Surrogate-model predictions for possibly hypothetical materials (not calculations):

crystal	space group	system	functional	ionization potential [eV]
orthorhombic LiF$_2$(001) surface	No. 61	from the bulk band edges	ML-DFT-r2SCAN	9.06